ML-r2SCAN+rVV10 predicts that tetragonal Ag6RbK4CsP4 (I4/m) has a mean lattice thermal conductivity with one isotope of each element at 300 K by the Boltzmann equation in r2SCAN of 0.87 W/(m K).
ML-r²SCAN gives rhombohedral Cu3K3P2 (R-3m) (temperature: 300 K) an isotopically pure lattice thermal conductivity of 1.10 W/(m K).
ML-r²SCAN gives monoclinic AgRe2Ca4NaO12 (C2/m) a mean lattice thermal conductivity with one isotope of each element at 300 K by the Boltzmann equation in r2SCAN of 1.95 W/(m K).
ML-r²SCAN predicts that monoclinic ZrLa2O5 (C2/m) (temperature: 300) has a mean lattice thermal conductivity with one isotope of each element at 300 K by the Boltzmann equation in r2SCAN of 2.79 W/(m K).
ML-r2SCAN+rVV10 predicts that orthorhombic Au3YS3 (Fmmm) (temperature: 300 K) has an isotopically pure lattice thermal conductivity of 1.45 W/(m K).
ML-r²SCAN gives Al4O2(BiO4)(BiO3) (Cmc21) (temperature: 300) a mean lattice thermal conductivity with one isotope of each element at 300 K by the Boltzmann equation in r2SCAN of 3.6 W/(m K).
ML-r²SCAN gives hexagonal Bi3Ag3Fe3As2O16 (P63/mmc) (temperature: 300 K) an isotopically pure lattice thermal conductivity of 1.64 W/(m K).
ML-r2SCAN+rVV10 gives hexagonal AlZnCe3S7 (P63) (temperature: 300) a mean lattice thermal conductivity with one isotope of each element at 300 K by the Boltzmann equation in r2SCAN of 1.63 W/(m K).
ML-r2SCAN+rVV10 predicts that Tm2H4IBrO4 (P-1) (at 300 K) has an isotopically pure lattice thermal conductivity of 2.58 W/(m K).
ML-r2SCAN+rVV10 predicts that orthorhombic Hg3AgMg7KSe3S8 (Cmc21) has a mean lattice thermal conductivity with one isotope of each element at 300 K by the Boltzmann equation in r2SCAN of 0.74 W/(m K).
ML-r²SCAN predicts that orthorhombic ThLu2O5 (Pnma) has a mean lattice thermal conductivity with one isotope of each element at 300 K by the Boltzmann equation in r2SCAN of 4.0 W/(m K).
ML-r2SCAN+U predicts that monoclinic CuP3O8 (C2/m) (temperature: 300 K) has an isotopically pure lattice thermal conductivity of 1.80 W/(m K).